Estimated by a model fitted to DFT

| formula | space group | system | method | migration barrier [eV] |
|---|---|---|---|---|
| polar orthorhombic HfO2 | Pca2_1, No. 29 | interstitial manganese diffusion, 4+ charge state | ML-predicted r²SCAN | 2.93 |
| zincblende GaP | F-43m, No. 216 | interstitial beryllium diffusion, 2+ charge state | ML-predicted r²SCAN | 0.78 |
| 4H-SiC | P6_3mc, No. 186 | diffusion of silicon-site scandium via silicon vacancies, 3- charge state | estimated r²SCAN | 3.79 |
| tetragonal ZrO2 | P4_2/nmc, No. 137 | interstitial gallium diffusion, 1+ charge state | estimated r²SCAN | 1.58 |
| diamond-cubic Si | Fd-3m, No. 227 | interstitial ruthenium diffusion, 1+ charge state | surrogate HSE06 | 0.9 |
| GeO2 | P3121 | Sb migration by the interstitial mechanism, α-quartz, charge -1 | ML-r²SCAN | 1.17 |